Learned estimates of DFT results (not calculations)

[ML-HSE06] AgAlS2 (I-42d), N on S's site (remark: further charges may be stable): (-/0) charge transition level above the VBM = 0.7 eV
[ML-HSE06] cubic PaFrO3 (Fd-3m, No. 227), C_O center (remark: further charges may be stable): (-/0) charge transition level above the VBM = 2.9 eV